Neural-network predictions for materials that may not exist:

[ML-r2SCAN+rVV10] HfV3Te6 in #62: bulk modulus = 54 GPa
[ML-DFT-r2SCAN] Ba2SmTaO6 in Fm-3m, (111) surface: surface energy = 1.47 J/m2
[ML-DFT-r2SCAN] ordered In0.4Ga0.6N in #36, nitrogen–gallium anti-site defect pair, charge: 0: energy to exchange two nearby atoms = 8.73 eV
[ML-DFT-r2SCAN] CrB2/diamond(001) metal-semiconductor junction: interface energy = 4.22 J/m²
[ML-DFT-HSE06] BaFeC3 in #63: estimated band gap = 0.24 eV
[ML-r2SCAN+rVV10 with HSE06 band edges] TiSi(110) on top of rhombohedral MoS2(0001) (remark: this method failed a lab check): electron barrier = 0.44 eV
[ML-r2SCAN+rVV10] Sr20Ag33Te12Ir2Pd4 in P2/c, (10-1) surface: work function = 3.22 eV
[ML-DFT-HSE06] In7S10 in #155: electronic permittivity = 5.12